# Predictions of a model fitted to DFT for known or invented materials (not calculations)

With ML-r2SCAN+rVV10 with HSE06 band edges, we obtain for a NiAs(10-11) [P6_3/mmc]/CuInTe2(001) [I-42d] stack (remark: this method failed a lab check) an electron barrier of 0.60 eV.

Calculations on a HoRh(110) [Pm-3m]/AgAlSe2(101) [I-42d] stack with ML-r2SCAN+rVV10 with HSE06 band edges (remark: this method failed a lab check; 4f levels left out) yield an electron barrier of 0.54 eV.

Calculations on an YB6(111) [Pm-3m]/Ca3Ti2O7(100) [Cmc2_1] stack with ML-r2SCAN+rVV10 with HSE06 band edges (remark: this method failed a lab check) yield an electron barrier of 0.29 eV.

With ML-r2SCAN+rVV10 with HSE06 band edges, we obtain for Fm-3m CoSi2(110) on P4/nmm LaOF(001) (remark: this method failed a lab check) an electron barrier of 3.15 eV.

Calculations on a ScAs(100) [Fm-3m]/Sc2Si2O7(110) [C2/m] stack with ML-r2SCAN+rVV10 with HSE06 band edges (remark: this method failed a lab check) yield an electron barrier of 1.76 eV.

With ML-r2SCAN+rVV10 with HSE06 band edges, we obtain for a Nb5Se4(110) [I4/m]/CaZn2P2(10-11) [P-3m1] stack (remark: this method failed a lab check) an electron barrier of 1.04 eV.

Calculations on an Ir4Si5(001) [P2_1/m]/GaN(110) [F-43m] stack with ML-r2SCAN+rVV10 with HSE06 band edges (remark: this method failed a lab check) yield an electron barrier of 0.71 eV.

With ML-r2SCAN+rVV10 with HSE06 band edges, we obtain for Pnma TiB(001) on Fm-3m ZrO2(111) (remark: this method failed a lab check) an electron barrier of 1.04 eV.

Calculations on P63/mmc PtSn(10-11) on Ia-3 Lu2O3(110) with ML-r2SCAN+rVV10 with HSE06 band edges (remark: this method failed a lab check) yield an electron barrier of 2.51 eV.

Calculations on a LuMg(110) [Pm-3m]/SiO2(001) [P4_12_12] stack with ML-r2SCAN+rVV10 with HSE06 band edges (remark: this method failed a lab check) yield an electron barrier of 2.26 eV.

With ML-r2SCAN+rVV10 with HSE06 band edges, we obtain for an Ag(100) [Fm-3m]/TlI(010) [Cmcm] stack (remark: this method failed a lab check) an electron barrier of 0.60 eV.

With ML-r2SCAN+rVV10 with HSE06 band edges, we obtain for a ThTe(110) [Pm-3m]/CaSnF6(01-12) [R-3] stack (remark: this method failed a lab check) an electron barrier of 0.49 eV.

Calculations on a W5Si3(110) [I4/mcm]/SiO2(101) [P4_12_12] stack with ML-r2SCAN+rVV10 with HSE06 band edges (remark: this method failed a lab check) yield an electron barrier of 3.13 eV.

With ML-r2SCAN+rVV10 with HSE06 band edges, we obtain for Fm-3m Al(110) on P-3m1 Sm2O2Se(01-11) (remark: this method failed a lab check; 4f levels left out) an electron barrier of 0.76 eV.

Calculations on Fm-3m Pt(100) on F-43m GaP(100), fit 2 with ML-r2SCAN+rVV10 with HSE06 band edges (remark: this method failed a lab check) yield an electron barrier of 1.58 eV.

Calculations on a Mo(110) [Im-3m]/BeO2H2(011) [P2_12_12_1] stack with ML-r2SCAN+rVV10 with HSE06 band edges (remark: this method failed a lab check) yield an electron barrier of 2.52 eV.